Machine-learning estimates for materials that may not exist (not simulated directly):

[ML-r2SCAN+U and HSE06] NaTi4TlCr2O12 in R3: optical dielectric constant = 5.4
[ML-DFT (r2SCAN)] triclinic BaLaF6 in P-1: optical dielectric constant = 3.0
[ML-r2SCAN+U and HSE06] Ti7O13 in P-1: optical dielectric constant = 6.4
[ML-hybrid DFT (HSE06)] monoclinic PtTi2O2(CO4)2 in P2/c: optical dielectric constant = 4.2